Sr2PtAu2 (C2/m) by ML-r2SCAN => reflectance at 633 nm 40.2 %
Ag5Pd6Se (Immm) by ML-r2SCAN => reflectance at 633 nm 59.5 %
Cu3Ir3Nb2 (Pmmm) by ML-r2SCAN => reflectance at 633 nm 60.6 %
AgAsGe (Pca21) by ML-r2SCAN => reflectance at 633 nm 54.3 %
ordered ScPdGe0.5Si0.5As (P-4m2) by ML-r2SCAN => reflectance at 633 nm 51.4 %
Si5Te7 (P-3m1) by ML-r²SCAN+rVV10 => reflectance at 633 nm 45.3 %
Ir3Zn2As (P1) by ML-r2SCAN => reflectance at 633 nm 53.5 %
LaN12Ta8Y (Cmcm) by ML-r2SCAN => reflectance at 633 nm 53.6 %
Ag4Ca3Ge4 (Pmma) by ML-r2SCAN => reflectance at 633 nm 42.3 %
NiZn6Zr2 (P-3m1) by ML-r2SCAN => reflectance at 633 nm 55.3 %
Au2CaIn2Mg2 (R-3m) by ML-r2SCAN => reflectance at 633 nm 60.5 %
ordered Sr0.5Ca0.5Pd (P4/mmm) by ML-r2SCAN => reflectance at 633 nm 68.2 %
LuSi2Ta (Amm2) by ML-r2SCAN => reflectance at 633 nm 50.5 %
AuOY3 (I4/mcm) by ML-r2SCAN => reflectance at 633 nm 48.9 %
AlCuPt2 (P4/mmm) by ML-r2SCAN => reflectance at 633 nm 60.1 %
GaRh5V4 (P4/mmm) by ML-r2SCAN => reflectance at 633 nm 62.6 %
BiZr (Cmcm) by ML-r2SCAN => reflectance at 633 nm 51.2 %
Ba5Ga4Mg4 (I4/m) by ML-r2SCAN => reflectance at 633 nm 53.4 %
FeLaPt (P-6m2) by ML-r2SCAN => reflectance at 633 nm 52.6 %
Ge2Ni6Se2Th (C2/m) by ML-r2SCAN => reflectance at 633 nm 53.3 %
AgPdPt11Te16 (C2) by ML-r2SCAN => reflectance at 633 nm 55.8 %
Hf2Ti6VRuRh2 (I4mm) by ML-r2SCAN => reflectance at 633 nm 58.0 %
Mg5Au12Zn2 (Pm) by ML-r2SCAN => reflectance at 633 nm 80.1 %
Ir2PdY3Zn3 (P-62m) by ML-r2SCAN => reflectance at 633 nm 58.0 %
AsAu5HfPdSr6 (Pmmm) by ML-r2SCAN => reflectance at 633 nm 47.9 %
Co2In3Sc3 (P-62m) by ML-r2SCAN => reflectance at 633 nm 54.4 %
Ga2HfZn2 (Cmcm) by ML-r2SCAN => reflectance at 633 nm 55.3 %
CaLa2Pd4Sb4 (Pmmm) by ML-r2SCAN => reflectance at 633 nm 44.3 %
C2FO3Sc6 (C2/m) by ML-r2SCAN => reflectance at 633 nm 28.7 %
Ba2RhPd3Ga4 (P-4m2) by ML-r2SCAN => reflectance at 633 nm 64.6 %
AlPaTe4 (P6/mmm) by ML-r2SCAN => reflectance at 633 nm 37.6 %
Ni2HfTe3 (P21/m) by ML-r²SCAN+rVV10 => reflectance at 633 nm 35.1 %